Estimates, from a fitted model

ML-estimated fundamental gap [eV]:
BaScCuS2.55O0.45, 2.15
Er3CoGeS7, 1.50
Cd0.16Hg0.84Se, 0.55
Cu2ZnSn0.17Ge0.83S4, 2.00
C2 CdCu2GeS2O2, 1.93
Sr2ZnCu2S1.98Re0.02O2, 2.60
Cs2Zn0.16Hg5.84S7, 1.64
ZnFeSnSe4, 1.18
Sr3Tl2P4O16, 3.37
Nd4GaBi0.5Sb0.5S9, 2.06
Li3La2(AlS3)3, 3.61
BaSbSe3, 1.38
CsTb9(Hg2Te9)2, 0.93
AgAl0.3Ga0.7O2, 2.60
Sn0.68Cd0.32S, 1.37
Cs0.89Rb0.11SnI3, 1.31
LiTiTl3PdSe6, 0.85
La2CdSe4, 1.92
Cs1.95Rb0.05P2Cl6, 3.21
CaGa0.15Fe0.85SeO, 1.70
CsCuZrS2.3O0.7, 1.73
Zn0.85S0.8Ga0.2P0.15, 2.71
Zn2BiPO6, 3.31
Ba4Tb6Cr2Cu3O19, 1.89
Na6YAgSe3S2, 2.74
AgGa0.4Fe0.6O2, 2.06
Fe1.11S0.2Te0.8, 0.52
NdHoS3, 2.26
Ca3FeAg3As4, 0.32
YSbPt2S5, 1.19
Cs2Sn2Si2O7, 4.00
Sr4Nd0.06Sm0.94Eu3O10, 3.42